Compound	Symmetry	Functional	Interband ε<sub>2</sub> at 1.5 eV
Ti<sub>2</sub>MnRh	P4/mmm	ML-r2SCAN meta-GGA	31.4
La<sub>2</sub>Rh<sub>3</sub>TcPd<sub>4</sub>	P-4m2	ML-r2SCAN meta-GGA	33.6
YAl<sub>8</sub>	I4/mmm	ML-r2SCAN meta-GGA	51.0
Zr<sub>3</sub>Ru<sub>2</sub>Au	P4/mmm	ML-r2SCAN meta-GGA	26.7
V<sub>7</sub>Fe<sub>6</sub>B<sub>8</sub>	P6/m	ML-r2SCAN meta-GGA	35.2
Ba<sub>2</sub>NiCoIn<sub>4</sub>	Amm2	ML-r2SCAN meta-GGA	19.2
CaGaGe	P6<sub>3</sub>/mmc	ML-r2SCAN meta-GGA	14.4
Cu<sub>2</sub>AlSe<sub>4</sub>	P-42m	ML-r2SCAN meta-GGA	2.54
MgPt<sub>4</sub>Cu	Cmmm	ML-r2SCAN meta-GGA	26.7
Ac<sub>2</sub>Zr<sub>6</sub>Al<sub>2</sub>Hg<sub>3</sub>Pt<sub>4</sub>	Pnma	ML-r2SCAN meta-GGA	26.3
Ca<sub>2</sub>Pt<sub>7</sub>	Cmcm	ML-r2SCAN meta-GGA	32.2
Ba3LaPRu3	I4/mmm	ML-r2SCAN+rVV10	17.0
Y<sub>2</sub>AuZn<sub>2</sub>	C2/m	ML-r2SCAN meta-GGA	20.9
Al<sub>5</sub>Ag<sub>4</sub>Pd<sub>5</sub>Pt<sub>4</sub>Au<sub>4</sub>	P2<sub>1</sub>	ML-r2SCAN meta-GGA	22.6
Pd<sub>2</sub>CaSi<sub>2</sub>	P4/mbm	ML-r2SCAN meta-GGA	16.6
ScAu<sub>2</sub>Zn<sub>2</sub>	P2<sub>1</sub>/m	ML-r2SCAN meta-GGA	28.6